These notes report only estimates from a machine-learned model of what the named methods would give, not calculations or measurements. Some random noise has been added.

If you need the solute segregation energy (energy with the dopant at its preferred interface site less that with it in the semiconductor) for a substitutional Se atom at the plane of contact between YNi (relaxed from COD 2106095) and Ge (110) (remark: an idealized interface), surrogate r²SCAN gives -2.8 eV.
For the interface segregation energy of one Cu atom in an interstitial position at the interface of Ta₂AlC on Si (111) (remark: an idealized interface), surrogate r²SCAN yields -1.44 eV.
We consider an interface between Pt and Si (111) containing Sb substituting for Si (remark: an idealized interface), for which the surrogate r²SCAN interfacial segregation energy is -0.8 eV.
At the surrogate r²SCAN level, the segregation energy (dopant energy at the best interface site minus that inside the semiconductor) for the Ga_Si substitutional defect at an interface site in the TiRu/Si (001) stack (remark: an idealized interface) is -0.69 eV.
The entry for Be substituting for Si at the interface that Si (110) forms with PtSn₄ (remark: an idealized interface) records the surrogate r²SCAN interface segregation energy (referenced to the dopant inside the semiconductor, negative if the best interface site attracts it) as -2.6 eV.
Applied to Be on the Ge sublattice placed at the Be (hcp)-on-Ge (110) interface (remark: an idealized interface), surrogate r²SCAN gives the energy of segregation (dopant at the optimal interface site minus dopant in the semiconductor) as -1.3 eV.
The value we adopt for the surrogate r²SCAN interfacial segregation energy of interstitial Fe at the boundary between Ge (001) and a film of ZrGe (remark: an idealized interface) is about -3.2 eV.
Using surrogate r²SCAN, we find that the bulk-to-interface segregation energy for a single vanadium interstitial at the interface that Ge (001) forms with VB (remark: an idealized interface) is about -3.9 eV.
Surrogate r²SCAN dopant segregation energy for substitutional In on the Ge site at the interface that Ge (001) forms with Ir (remark: an idealized interface): about -1.00 eV.
For a system consisting of an extra H atom between lattice sites at the Ta (bcc)/Ge (001) interface (remark: an idealized interface), the surrogate r²SCAN segregation energy (minimum dopant energy over interface sites minus its energy within the semiconductor) is about -1.3 eV.
Entry for Be at a site normally held by Si located at the SiGe (110)/PdCu₃ boundary (remark: an idealized interface): surrogate r²SCAN interface segregation energy (referenced to the dopant inside the semiconductor, negative if the best interface site attracts it) = -0.9 eV.
For one N atom in an interstitial position located at the Ge (110)/Re boundary (remark: an idealized interface), the bulk-to-interface transfer energy (dopant energy at the best interface site minus that in the semiconductor) expected from surrogate r²SCAN is about -2.24 eV.
The interface segregation energy (lowest-energy interface site minus semiconductor bulk site) obtained with surrogate r²SCAN for one N atom in place of a host Si atom at the plane of contact between Mo and SiGe (110) (remark: an idealized interface) is about -2.46 eV.
The segregation energy (energy change on moving the dopant from inside the semiconductor to its most stable interface site) for the Mn_i defect at an interface site in the NbPt₂/Si (110) stack (remark: an idealized interface), according to surrogate r²SCAN, is -1.4 eV.
